{"formula": "a-Hf0.54Al0.36Zr0.1Ox", "xc": "ML-r2SCAN", "remark": "a learned potential made the glass", "low-frequency dielectric constant": 16.1}
{"formula": "Sc25Pd27Sn26", "sg": "R3", "case": "neutral vacant Sn site (VSn), Sn-rich", "xc": "ML-r2SCAN", "ΔEf [eV]": 2.56}